Estimated by a model fitted to DFT

* potassium(110) on a TiSi-terminated Mn5Si3-type pentatitanium trisilicide (0001) substrate: ML-predicted r2SCAN+rVV10 (remark: this method has passed no lab check, and failed one on pairs that react) W_sep 0.97 J/m²
* P-3m1 HfS2(0001) on Pmn21 Cu2ZnSiS4(010): ML-predicted r2SCAN+rVV10 W_sep 0.37 J/m²
* P6/mmm NbAu2(11-20) on Pm-3m ErMg(100): ML-predicted r2SCAN+rVV10 W_sep 3.38 J/m²
* orthorhombic Cs2Se3(110)/tetragonal BaAl2Te4(100) junction: ML-predicted r2SCAN+rVV10 W_sep 0.38 J/m²
* cubic LuRh2(110)/hexagonal strontium(0001) junction: ML-predicted r2SCAN+rVV10 W_sep 2.57 J/m²
* P63/mmc Tl(10-10) on Fm-3m CaO(100): ML-predicted r2SCAN+rVV10 (remark: this method failed a lab check: work of separation) W_sep 0.47 J/m²
* hafnium(0001) on a zirconia(−111) (baddeleyite type) substrate: ML-predicted r2SCAN+rVV10 (remark: this method failed a lab check: a work of adhesion's change between two substrates) W_sep 2.43 J/m²
* rhombohedral Ba3As2O8(01-12)/tetragonal calcium hydride chloride (001) junction: ML-predicted r2SCAN+rVV10 W_sep 0.45 J/m²